Estimated by a model fitted to DFT

compound  case  method  complex binding energy ((C_{Ge}–vanadium_{Ge})^{•} from C_{Ge}^{×} + vanadium_{Ge}^{•}, positive means attraction) [eV]
Ge-I  substitutional carbon complexed with substitutional vanadium  estimated HSE06  0.08